These calculated values have been blurred a little, so none is exact

rock-salt MgO, complex formed by a scandium-on-magnesium substitution and a gallium-on-magnesium substitution
functional: approximate HSE06
(2+/0) transition level above the valence band: 5.74 eV

monoclinic ZrHfO₄ (space group Pc), complex formed by an interstitial hydrogen atom and a scandium-on-hafnium substitution, modeled as an ordered alloy
functional: approximate HSE06
(1+/0) donor level above the valence band: 0.92 eV

monoclinic HfO2 (space group P21/c), C on O's site next to Sr on Hf's site
functional: approximate HSE06
remark: the host may rearrange around C_O–Sr_Hf(+1)
(2+/1+) double donor level above the valence band: 3.43 eV

α-quartz GeO₂, complex formed by a fluorine-on-oxygen substitution and an aluminum-on-germanium substitution
functional: approximate HSE06
(1+/0) donor level above the valence band: 0.48 eV

monoclinic Ga₂O₃, complex formed by a zirconium-on-gallium substitution and a beryllium-on-gallium substitution
functional: approximate HSE06
(1+/0) donor level above the valence band: 0.81 eV

4H-SiC, complex formed by a phosphorus-on-silicon substitution and a phosphorus-on-carbon substitution
functional: approximate HSE06
(2+/0) transition level above the valence band: 2.91 eV

InGaZnO4 (space group P2/m), Si on Ga's site next to a vacancy of In, an ordered alloy
functional: approximate HSE06
remark: Si_Ga–v_In(+2) can rearrange into a lower defect; the host may rearrange around Si_Ga–v_In(+2); a lower state of Si_Ga–v_In(+2) may be missing; Si_Ga–v_In(+1) can rearrange into a lower defect; the host may rearrange around Si_Ga–v_In(+1); Si_Ga–v_In can rearrange into a lower defect
(2+/1+) double donor level above the valence band: 0.25 eV

α-quartz SiO₂ (space group P3₂21), complex formed by a nitrogen-on-oxygen substitution and a nitrogen-on-oxygen substitution
functional: approximate HSE06
remark: the host may rearrange around N_O–N_O(0); N_O–N_O(0) may not be converged
(0/1−) acceptor level above the valence band: 4.73 eV

sinoite (Si₂N₂O), complex formed by a carbon-on-nitrogen substitution and a carbon-on-nitrogen substitution
functional: approximate HSE06
(1−/2−) double acceptor level above the valence band: 3.98 eV

sapphire (Al₂O₃), complex formed by an yttrium-on-aluminum substitution and a nitrogen-on-oxygen substitution
functional: approximate HSE06
remark: the host may rearrange around N_O–Y_Al(+3)
(3+/1+) transition level above the valence band: 0.86 eV

wurtzite ZnO (space group P6₃mc), complex formed by the zinc vacancy and an indium-on-zinc substitution
functional: approximate HSE06
(1+/0) donor level above the valence band: 0.2 eV

baddeleyite (ZrO₂), zirconium vacancy
functional: approximate HSE06
remark: the host may rearrange around v_Zr(-1); v_Zr can rearrange into a lower defect
(1−/4−) transition level above the valence band: 1.99 eV